Properties predicted by machine learning for real and hypothetical materials:

Crystal, Symmetry, Method, E_form [eV atom⁻¹]
barium nickel germanide Ba3Ni2Ge9, "Immm, orthorhombic", ML-r²SCAN, -0.36